Ca$_{14}$HfC$_{30}$ (#147) was studied in ML-r²SCAN, quasi-harmonic to first order, where its mean linear thermal expansion coefficient at 300 K from r2SCAN equals 9.0 ppm/K.